Estimates, from a fitted model

For each compound: ML-estimated energy gap [electronvolts]; ML-estimated Young's modulus [gigapascals]; ML-estimated maximum zone-centre phonon frequency [cm⁻¹]; ML-estimated formation enthalpy [eV/atom]
As2.97Ge0.03Cl8: 4.2 12 410 -0.77
Cs2SnI5.3Br0.7: 1.3 14 180 -1.1
In2NiO4: 2.6 160 660 -1.7
BaGdCuS0.24Se2.76: 1.9 69 230 -1.8
tetragonal In0.99Ga0.01CuSe2 (I-42d): 1.0 59 220 -0.52
CoV1.86P0.14NO5: 2.0 90 1200 -1.9
Ge2HfN3: 2.0 190 720 -0.72
Nb2Tl3AgS12: 1.5 35 500 -0.54
K12Ba3HI18Cl: 5.2 17 250 -1.7
Ba3Ge(SbS4)2: 2.0 44 420 -1.3
monoclinic O6PdTi2 (C2): 1.7 240 770 -2.3
Rb1.96Cu0.04B2Se7: 2.2 20 780 -0.58
Te0.38MoSe1.62: 1.4 79 350 -0.68
Al0.94Sb1.06Se0.3: 1.1 63 350 -0.37
Ba0.5Sr0.5Si2: 1.2 75 440 -0.46
Tl9NdTe6: 0.46 39 130 -0.49
SnHg5Te4Se3: 0.50 36 210 -0.21
Y3ZnGaS7: 2.9 90 410 -1.8
KAg2Sb0.9P0.1S4: 2.3 31 420 -0.47
cubic LiYTl2Cl6 (Fm-3m): 4.9 26 290 -1.9
Ge0.1Pb0.9As0.9S0.1: 0.43 46 260 -0.11
Ca0.96Ni0.04GeF6: 7.0 36 660 -3.3
Cs5BiF0.05P3.95Se12: 1.8 17 500 -0.75
Ni0.05AgTe4Au0.95: 0.18 49 170 -0.08